Surrogate-model predictions for possibly hypothetical materials

When a (110) slab of PdIn4 (space group I4/mmm) is calculated with an ML model of the study of adsorption in HSE06+D4 (starting from r2SCAN's structures), the energy of adsorption of hydrogen from D4-corrected HSE06 is 0.09 eV.

We ran ML-RPBE on the (001) surface of Ti7Co28CuSi16Ni4 (space group P-42m) and found that its H adsorption energy (RPBE) is -0.43 eV.

We ran ML-RPBE on a (01-12) slab of Mn2Co3Si (space group R3m) and found that its energy of adsorption of OH (GGA-RPBE) is -0.64 eV.

We ran ML-RPBE on a (111) slab of YCu4Pt2Au12 (space group Fm-3m) and found that its energy of adsorption of CO (GGA-RPBE) is -1.10 eV.

When a (131) slab of SrBiO(BO3) (space group C2/m) is calculated with an ML model of the study of adsorption in HSE06+D4 (starting from r2SCAN's structures), the ΔE_ads(H2O) at the HSE06-D4 level is -0.81 eV.

When a (001) slab of HfMnZn11 (space group C2/m) is calculated with ML-RPBE, the energy of adsorption of COOH (GGA-RPBE) is -0.72 eV.

We ran ML-RPBE on the (110) surface of Ru2TiSn (space group Fm-3m) and found that its O adsorption energy (RPBE) is -0.86 eV.

We ran ML-r2SCAN meta-GGA on a (001) slab of Al7MnB16 (space group Pmma) and found that its meta-GGA (r2SCAN) adsorption energy for *C is 2.38 eV.

We ran ML-RPBE on a (111) slab of TeCo7 (space group Fm-3m) and found that its N adsorption energy (RPBE) is -0.28 eV.

When a (021) slab of Sc2MnSi2 (space group Pbam) is calculated with ML-RPBE, the N adsorption energy (RPBE) is -1.76 eV.

When the (310) surface of Co3Al3Si4 (space group Im-3m) is calculated with an ML model of the study of adsorption in HSE06 (starting from r2SCAN's structures), the E_ads(N) from HSE06 is -0.98 eV.

We ran ML-RPBE on a (110) slab of Ta5W4 (space group I4/mmm) and found that its O adsorption energy (RPBE) is -2.15 eV.

We ran ML-r2SCAN meta-GGA on a (103) slab of Pb8Bi (space group I4/mmm) and found that its meta-GGA (r2SCAN) adsorption energy for *S is -0.33 eV.

We ran ML-RPBE on a (110) slab of PuNb2Si5MoPd (space group P4/mbm) and found that its H adsorption energy (RPBE) is -0.43 eV.

When a (001) slab of Zr3Au2Sn3 (space group P42/mnm) is calculated with ML-r2SCAN meta-GGA, the meta-GGA (r2SCAN) adsorption energy for *C is 2.69 eV.

We ran ML-RPBE on a (10-12) slab of La (space group P63/mmc) and found that its S adsorption energy (RPBE) is -3.45 eV.

We ran ML-RPBE on a (001) slab of HfCu5Sn (space group Pnma) and found that its O adsorption energy (RPBE) is -0.88 eV.

When a (111) slab of Li4Mn6Ni16Bi3Se7 (space group Fm-3m) is calculated with ML-r2SCAN meta-GGA, the meta-GGA (r2SCAN) adsorption energy for *H is -0.61 eV.

We ran an ML model of the study of adsorption in HSE06+D4 (starting from r2SCAN+rVV10's structures) on a (110) slab of In2SiTe (space group I-42d) and found that its energy of adsorption of oxygen from D4-corrected HSE06 is -0.19 eV.

We ran ML-RPBE on the (100) surface of GdSb2Ge (space group P213) and found that its H adsorption energy (RPBE) is 0.11 eV.

We ran ML-RPBE on a (111) slab of PtRh2 (space group Fm-3m) and found that its N adsorption energy (RPBE) is 0.07 eV.

We ran ML-RPBE on a (321) slab of Mg3Al (space group Pm-3n) and found that its H adsorption energy (RPBE) is -0.18 eV.

When a (001) slab of Zn2Cu4Pt9 (space group C2/c) is calculated with an ML model of the study of adsorption in HSE06+D4 (starting from r2SCAN's structures), the ΔE_ads(CO) at the HSE06-D4 level is -1.77 eV.

We ran an ML model of the study of adsorption in HSE06+D4 (starting from r2SCAN's structures) on a (001) slab of Zr3TlCo3Pd7S3 (space group P4/mmm) and found that its energy of adsorption of hydrogen from D4-corrected HSE06 is 0.08 eV.

When a (112) slab of La3Mg7Ga4 (space group C2/m) is calculated with ML-r2SCAN meta-GGA, the ΔE_H2O* (r2SCAN) is -0.96 eV.

We ran ML-r2SCAN meta-GGA on a (001) slab of Hf8NbAlN8 (space group I4/m) and found that its meta-GGA (r2SCAN) adsorption energy for *N is -2.30 eV.

We ran ML-RPBE on a (111) slab of MnSi (space group P213) and found that its H adsorption energy (RPBE) is -0.29 eV.

When the (001) surface of ScSbO3 (space group C2/c) is calculated with ML-RPBE, the H adsorption energy (RPBE) is 0.90 eV.

When a (10-11) slab of Ni2GaGe2 (space group R-3m) is calculated with ML-r2SCAN meta-GGA, the meta-GGA (r2SCAN) adsorption energy for *F is -0.60 eV.

We ran ML-r2SCAN meta-GGA on the (010) surface of FePd4Cu3 (space group C2/m) and found that its meta-GGA (r2SCAN) adsorption energy for *H is -0.47 eV.

When a (0001) slab of Li7Sn2 (space group R-3m) is calculated with ML-r2SCAN meta-GGA, the ΔE_CH3* (r2SCAN) is 0.54 eV.

We ran ML-RPBE on a (001) slab of Fe9Al15O32 (space group C2) and found that its energy of adsorption of OH (GGA-RPBE) is -0.99 eV.